orthorhombic Ag3 Co1 In1 Ru1 S6 (Cmc2_1, No. 36) was studied in ML-HSE06 hybrid DFT, where its volume equals 21.0 Å³/atom.
Within ML-r2SCAN meta-GGA, hexagonal Nb2 Ru1 Zr6 (P-62m, No. 189) is found to have a volume of 20.7 Å³/atom.